These calculated values have been blurred a little, so none is exact

Within approximate HSE06, an oxygen atom at an interstitial site beside carbon on the nitrogen site in β-Si3N4 is found to have a +1/0 level relative to the VBM of 1.33 eV. S occupying one O site and the Sn-on-Hf substitution side by side in monoclinic HfO2 was studied in approximate HSE06 (remark: the host may rearrange around S_O–Sn_Hf(+6); S_O–Sn_Hf(+6) may not be converged; a level of S_O–Sn_Hf may be missing), where its +6/+4 charge-state transition energy above the VBM equals 0.57 eV. Within approximate HSE06, B at a Si site next to substitutional Ga on the Si sublattice in silicon is found to have a (0/-1) level measured from the valence band maximum of -0.24 eV. Within approximate HSE06, the Be_Ga-Fe_Ga complex in β-Ga2O3 is found to have a +1/0 level relative to the VBM of 0.73 eV. Within approximate HSE06, a single Si atom replacing Al with Y substituting for Al as its nearest neighbour in α-Al2O3 (remark: Si_Al–Y_Al(-3) may not be converged; some electrons of Si_Al–Y_Al(-3) may be the host's own) is found to have a ε(-1/-3) − E_V of 7.5 eV. Arsenic in place of one silicon atom paired with sulfur at a carbon site in 4H-SiC (P63mc) was studied in approximate HSE06, where its ε(+3/+2) − E_V equals 1.37 eV. The N_O-Ta_Zr pair in baddeleyite (ZrO2) was studied in approximate HSE06, where its +5/+3 thermodynamic level (from VBM) equals 1.09 eV.